Machine-learning estimates, not calculations

Compound; Theory; Ideal work of separation (W_sep) [J/m^2]
CsCl-type ThTe(100)/hexagonal LaGa2(10-12) interface; ML-r2SCAN+rVV10; 2.83